Surrogate-model predictions

ML-r2SCAN+rVV10 gives Cmcm Hf3AlN(021) on I4/mmm TiH2(101) a work of separation of 2.96 J/m².